Machine-learning estimates, not calculations

surrogate HSE run on monoclinic IGZO (space group P2/m, #10), hafnium–vacancy complex (Hf_Ga–Vac_Zn), ordered arrangement of the alloy atoms finished: binding energy (positive if they attract) (Fermi level at the conduction band's bottom) = 1.01 eV
ML-estimated HSE run on c-boron arsenide, nitrogen–oxygen complex (N_As–O_As) finished: binding energy (positive if they attract) (between neutral defects) = 0.53 eV
ML-HSE run on 2H-tungsten diselenide (space group P6₃/mmc, #194), germanium–silicon complex (Ge_W–Si_W) finished: binding energy (positive if they attract) (Ge_W(0) + Si_W(0) → Ge_W–Si_W(0)) = 0.05 eV
ML-predicted HSE run on gallium(III) arsenide, selenium–vacancy complex (Se_As–Vac_As) finished: binding energy (positive if they attract) (between neutral defects) = 1.3 eV
estimated HSE run on cubic Sc2O3 (space group Ia-3), P on O's site next to Zr on Sc's site finished: binding energy (positive if they attract) (P_O(+5) + Zr_Sc(+1) → P_O–Zr_Sc(+6)) = -1.1 eV
estimated HSE run on monoclinic zirconium oxide (space group P2₁/c, #14), germanium–silicon complex (Ge_Zr–Si_Zr) finished: binding energy (positive if they attract) (Ge_Zr(+1) + Si_Zr(+1) → Ge_Zr–Si_Zr(+2)) = 0.43 eV
ML-HSE run on β-Si3N4 (space group P63/m), vacancy of N next to a vacancy of Si finished: binding energy (positive if they attract) (v_N(0) + v_Si(-2) → v_N–v_Si(-2)) = 4.39 eV
ML-HSE run on α-aluminium oxide (space group R-3c, #167), sodium–zinc complex (Na_Al–Zn_Al) finished: binding energy (positive if they attract) (Na_Al(+1) + Zn_Al(0) → Na_Al–Zn_Al(+1)) = 0.62 eV
estimated HSE run on rutile stannic oxide (space group P4₂/mnm, #136), indium–manganese complex (In_Sn–Mnᵢ) finished: binding energy (positive if they attract) (between neutral defects) = 2.89 eV
ML-HSE run on monoclinic hafnium dioxide, carbon–lutetium complex (C_Hf–Lu_Hf) finished: binding energy (positive if they attract) (C_Hf(0) + Lu_Hf(-1) → C_Hf–Lu_Hf(-1)) = 0.48 eV
ML-estimated HSE run on 4H-silicon carbide, carbon–scandium complex (C_Si–Sc_C) finished: binding energy (positive if they attract) (C_Si(0) + Sc_C(+1) → C_Si–Sc_C(+1)) = 2.47 eV
ML-predicted HSE run on cubic indium sesquioxide, fluorine–phosphorus complex (F_O–P_In) finished: binding energy (positive if they attract) (between neutral defects) = 0.63 eV